Surrogate-model predictions

## cubic NdSe (100) grown on tetragonal Y₂BiO₂ (001)
estimated r²SCAN+rVV10 results
work per unit area to separate the interface into two free surfaces: 1.36 J/m2

## Mg (0001) bonded to PbF₂ (110) (fluorite type)
estimated r²SCAN+rVV10 results
remark: this method failed a lab check: a work of adhesion's change between two substrates
reversible work per unit area to separate the interface into two free surfaces: 0.77 J/m2